{"compound": "tetragonal La₂CoInBi", "space_group": "P4/mmm, tetragonal", "method": "ML-r2SCAN+rVV10", "interband ε_2 at 3 eV": 16.5}